ML-r2SCAN predicts that the Pd impurity in HCP Co at T = 500 K has a free energy of grain boundary segregation of -0.26 eV.
ML-r2SCAN, quasi-harmonic to first order predicts that Sr8Dy7Cu9Si3Pt9 (R-3m) has a mean linear thermal expansion coefficient at 300 K from r2SCAN of 13.0 ppm/°C.
ML-r2SCAN gives Ga<sub>7</sub>B<sub>3</sub> (P-3, No. 147) an estimated band gap E<sub>g</sub> of 0.00 eV.
ML-RPBE predicts that the (101) surface of CuFe2O4 (I41/amd) has a *CH<sub>3</sub> adsorption energy ΔE from RPBE of 0.16 eV.
ML-r2SCAN predicts that a dilute Sb solute in Ge (I41/amd) has a heat of solution with respect to the pure elemental solute of 0.55 eV.
ML-r2SCAN gives MnMgS<sub>2</sub> (P3m1, No. 156) (temperature: 300 K) a κ<sub>L</sub> (isotopically pure) of 18.9 W/mK.
ML-r2SCAN gives MgTa2Co2 (P4/mbm) an E<sub>form</sub> of -0.01 eV atom⁻¹.
ML-r2SCAN+rVV10 predicts that P-B-Zr-O-N glass (cation ratio P:B:Zr = 69:24:7, N/(N+O) = 0.38) (remark: a learned potential made the glass) has a dens. of 2.82 g/cc.
an ML model of the study of a defect (r2SCAN+rVV10, against HSE06's band edges) predicts that interstitial Lu in Zr2O2SeS (P21) (remark: further charges may be stable) has a defect formation energy (DFE) with E<sub>F</sub> at the center of the band gap, under defect-favoring growth conditions of 4.14 eV.
ML-r2SCAN gives Cu<sub>2</sub>Rh<sub>4</sub>La<sub>3</sub> (C2/m, No. 12) a bulk modulus of 103 GPa.
ML-r2SCAN+U gives the (010) surface plane of CrLaGeO<sub>5</sub> (Ibam, No. 72) (from the bulk band edges) an ionisation energy of 5.98 eV.
ML-r2SCAN+rVV10 predicts that bilayer Sb<sub>2</sub>S<sub>3</sub> (remark: this method failed a lab check) has a work of adhesion (W<sub>ad</sub>) of 0.291 J/m².